{"formula": "Pd3Tc gate electrode on ZrO2", "xc": "ML-r²SCAN", "remark": "a learned potential made the glass; this method failed a lab check", "effective work function [eV]": 4.63}
{"formula": "SrCo gate electrode on HfO2", "xc": "ML-r²SCAN", "remark": "a learned potential made the glass; this method failed a lab check", "effective work function [eV]": 3.26}